Machine-learning estimates, not calculations

Task: estimate the surrogate r2SCAN+rVV10 result for P-3m1 MgI2(01-11) on Fm-3m Li2S(110).
Answer: work per unit area to separate the interface into two free surfaces 0.48 J/m2